Machine-learning estimates, not calculations

At the ML-estimated HSE level, a vacancy of Hf next to interstitial O in HfO2 (Pca21) shows a binding energy (positive = bound) for Vac_{Hf}⁴⁻ + O_{i}²⁻ ⇌ (Vac_{Hf}–O_{i})⁶⁻ of -0.18 eV.